Estimates for ideal, clean interfaces

ML-r2SCAN+rVV10 gives P21/m ZrTe3(10-1) on P63/mcm Zr5Ge3(10-10) a work of separation of 2.48 J/m².